Surrogate-model predictions

4H-SiC (P63mc), Al on Si's site next to interstitial N
functional: estimated hybrid DFT (HSE06)
remark: shallow levels aren't counted
E(0/+1) - E_VBM: 0.53 eV